Estimates, from a fitted model

ML-estimated linear thermal expansion coefficient [ppm/K]
Pb₀.₉₇Eu₀.₀₃Te, 20.1
Sc5O6 (C2/m), 10.7
Ca₅P₃O₁₂.₀₂₅F₀.₉₇H₀.₀₃, 13.3
Sr3N2, 15.6
Sc₀.₅₈Al₀.₄₂N, 7.6
Gd1 O4 Si1, 6.3
Dy1 K1 O8 W2, 10.3
Sm2Ti2Se2O5, 9.5